Estimates from a network trained on simulations for materials that may not exist (not simulated directly)

Li6Cd3In (space group P21/m); ML-r2SCAN; r.m.s. Fermi speed: 8 ×10⁵ m/s
Mo5C6 (space group P63/mcm); ML-r2SCAN; r.m.s. Fermi speed: 3.7 ×10⁵ m/s
Zr6Ni20P13 (space group P-31m); ML-r2SCAN; r.m.s. Fermi speed: 1.9 ×10⁵ m/s
CaPdAuGa (space group Cmm2); ML-r2SCAN; r.m.s. Fermi speed: 6.7 ×10⁵ m/s
Ca3Ni4Si2 (space group C2/m); ML-r2SCAN; r.m.s. Fermi speed: 4.5 ×10⁵ m/s
La5Ga9 (space group R-3m); ML-r2SCAN; r.m.s. Fermi speed: 3.5 ×10⁵ m/s
CoAu2 (space group Fddd); ML-r2SCAN; r.m.s. Fermi speed: 5.9 ×10⁵ m/s
Ti6AlIn2S3 (space group C2/m); ML-r2SCAN; r.m.s. Fermi speed: 2.4 ×10⁵ m/s
ordered MgAl4.5In0.5 (space group P4/mmm); ML-r2SCAN; r.m.s. Fermi speed: 13 ×10⁵ m/s
La2CuPd4Si3 (space group P-421c); ML-r2SCAN; r.m.s. Fermi speed: 4.9 ×10⁵ m/s
AuSb2 (space group Pnnm); ML-r2SCAN; r.m.s. Fermi speed: 8 ×10⁵ m/s
Al2Au2MgSi (space group P3m1); ML-r2SCAN; r.m.s. Fermi speed: 10 ×10⁵ m/s